Crystal  Space group  System  Theory  Result
KNiTc2O8  P-43m  -  ML-r2SCAN+U  single-crystal elastic constant C12 24 GPa
RaCoNpO5  C2/c  -  ML-r2SCAN+U  valence-band separation Ev1 − Ev2 within the VBM spin channel 0.181 eV
Sr4IrO6  R-3c  neutral vacancy on the O sublattice (V_{O}), at the O-rich extreme  ML-r2SCAN  energy of formation with atoms fixed at their unrelaxed positions 4.87 eV
Y2Pd7Ga  P-4m2  -  ML-r2SCAN  transverse sound velocity 1.98 km s⁻¹
Rb2U3TaO12  P212121  -  ML-r2SCAN+U shifted to the HSE06 gap  long-wavelength birefringence 0.0143
NaErO2  R-3m  -  ML-HSE06  sub-bandgap reflectance 0.081
FeSi2  C2/m  -  ML-r2SCAN  dielectric loss factor ε″ at 633 nm wavelength 13.1
MoOF3  P21/c  -  ML-DD-r2SCANH  DD-r²SCANH Eg(min. direct) − Eg(fundamental) 0.030 eV